Predictions of a model fitted to DFT for real and hypothetical materials:

ML-r²SCAN run on crystalline Nb₃YN₄/HfO₂ (remark: a learned potential made the glass) finished: unrelaxed interfacial separation energy per unit area = 2.20 J m⁻²
ML-r²SCAN run on V₃Lu/HfO₂ (remark: a learned potential made the glass) finished: unrelaxed interfacial separation energy per unit area = 3.74 J m⁻²
ML-r²SCAN run on MgPt/SiO₂ (remark: a learned potential made the glass) finished: unrelaxed interfacial separation energy per unit area = 1.25 J m⁻²
ML-r²SCAN run on crystalline Hf₃WN₄/Al₂O₃ (remark: a learned potential made the glass) finished: unrelaxed interfacial separation energy per unit area = 1.05 J m⁻²
ML-r²SCAN run on crystalline ZrRe/ZrO₂, with 4.5 interfacial O atoms per nm² (remark: a learned potential made the glass) finished: unrelaxed interfacial separation energy per unit area = 4.26 J m⁻²
ML-r²SCAN run on Mn₃Co/Al₂O₃, with 4.5 interfacial O atoms per nm² (remark: a learned potential made the glass) finished: unrelaxed interfacial separation energy per unit area = 2.03 J m⁻²
ML-r²SCAN run on largely disordered Zn/Al₂O₃ (remark: a learned potential made the glass) finished: unrelaxed interfacial separation energy per unit area = 0.77 J m⁻²
ML-r²SCAN run on Ta₃Fe/ZrO₂ (remark: a learned potential made the glass) finished: unrelaxed interfacial separation energy per unit area = 3.69 J m⁻²